Calculated results with some random noise added

[approximate HSE06] monoclinic ZrO2 (P2_1/c, no. 14), Al–vacancy pair moving on the Zr sublattice, -5 charge state (remark: The guest and the vacancy have formal charges of one sign, so they may repel, and be kept together only by the definition): migration barrier Em in the [0 0 1] direction = 2.17 eV